Pmn2_1 Ag3PSe4(010)/P2_13 RuSi(100) heterojunction; ML-r2SCAN+rVV10 with HSE06 band edges; valence offset (film less substrate) -0.38 eV